ML estimates for materials that may not exist

Crystal & Space group & System & Theory & Remark & Result \\
\hline
BO(OH) & P21/m, monoclinic & neutral H-site vacancy (VH), H-rich & ML-r²SCAN & - & defect formation energy 3.5 eV \\
K2Ni(H2P2O7)2·2H2O & P-1, triclinic & (010) facet & ML-r2SCAN+U & - & surface energy 0.2 J/m2 \\
MoZnSc2O6 & Pnma, orthorhombic & - & ML-r2SCAN+U & - & predicted band gap 1.7 eV \\
C22H36N2O8S2 & Pc, monoclinic & (010) facet & ML-r²SCAN & - & ionization energy 5.4 eV \\
ZrZnO2 & P4/m & - & ML-r²SCAN & - & energy of formation -2.5 eV/atom \\
Rh(100)/1L MoSi2N4 contact & - & - & ML-r2SCAN+rVV10 with HSE06 band edges & this method failed a lab check & electron barrier 0.4 eV \\
Sr3MgCd3 & C2/m, monoclinic & (10-1) facet & ML-r²SCAN & - & surface energy 0.5 J/m2 \\
(BF3)(PF3) & P21/c, monoclinic & - & ML-HSE06 & - & predicted band gap 7.6 eV \\